ML-DFT (r2SCAN) gives SrPd2S3 (P41212) an optical permittivity ε_opt of 8.5.
an ML model of a dielectric-dependent hybrid+SOC gives the β-AlGaO3–β-Ga2O3 heterointerface on β-Al1.5Ga0.5O3(−201) (remark: this method failed a lab check) a VBO (β-AlGaO3 relative to β-Ga2O3) of -0.22 eV.
ML-DFT (r2SCAN) gives ThPdAs (P3m1) (remark: without LO-TO splitting) a highest-frequency Γ mode without LO–TO splitting of 184 1/cm.
ML-DFT (r2SCAN) gives Sr2Mg3As2O2 (I4/mmm) (remark: without LO-TO splitting) a highest-frequency Γ mode without LO–TO splitting of 478 1/cm.
ML-DFT (r2SCAN) predicts that KBaZrTaO6 (F-43m) (remark: without LO-TO splitting) has a highest-frequency Γ mode without LO–TO splitting of 850 1/cm.
ML-DFT (r2SCAN) predicts that PrTaOBr2 (Pmc2_1) has a hole mass of 2.01 m₀.
ML-r2SCAN+rVV10 gives a-Bi2O3-PbO (molar ratio 55:45) (remark: a learned potential made the glass) a Young's modulus E of 32.0 GPa.
ML-r2SCAN with HSE06's shift predicts that a-MgO-TeO2 (molar ratio 85:15) (remark: a learned potential made the glass; this method failed a lab check) has an estimated band gap energy by the Tauc method of 3.89 eV.